Estimates only: a machine-learned model predicted what each named method would give, and no value below is a calculation or measurement. Some random noise has been added.

According to ML-r2SCAN, the relaxed film-substrate work of separation for PtCoO2(01-12) (delafossite structure) coated with Ni(001), with H at a dose of 5.1e14 cm^-2 at the boundary (remark: not checked against measurements) equals about 2.3 J/m².
We report the ML-HSE06 neutral binding energy (referenced to the two isolated neutral defects, positive if pairing is favoured) for interstitial W and Cr occupying one Ge site in adjacent positions in the SiGe lattice as 2.1 eV.
What does ML-r2SCAN+rVV10 give for the film-substrate work of separation (including relaxation, with the impurity remaining on the surface where it is more stable) of NiAl(110) deposited over 10.4 C atoms per square nanometre on WB(112) (α-MoB structure) (remark: this method has passed no lab check, and failed one on pairs that react)? 2.60 J/m².
[ML-r2SCAN] The interfacial work of separation for the interface between K(110) and Hf-ended aluminium diboride-type HfB2(0001) containing 5.4 atoms of Cr per square nanometre (remark: not checked against measurements) is about 0.8 J/m².
The entry for the Re(0001)/molybdenum disilicide-type MoSi2(001) boundary decorated with an amount of Cl equivalent to 0.73 ML (remark: not checked against measurements) records the ML-r2SCAN interfacial work of separation as 0.6 J/m2.
For the defect-pair binding energy for one Ba atom in place of a host W atom adjacent to a single Cu interstitial in bulk 2H-WSe2 (remark: all defects neutral), the ML-HSE06 value is 1.8 eV.
The ML-HSE06 value of the pairwise binding energy for a vacancy left by a missing C atom adjacent to the Au-on-Si substitution in SiC (P63mc) (remark: all defects neutral) is about 5.80 eV.
ML-r2SCAN puts the best-site segregation energy for substitutional N at the buried interface of amorphous TiO2-covered Ge(001) (remark: an idealized interface; a learned potential made the glass) at -1.3 eV.
ML-HSE06 binding energy (energy released when two neutral defects form a neutral pair) for one Cr atom in place of a host Si atom and substitutional Fe on the Si site side by side in SiGe: about 0.2 eV.
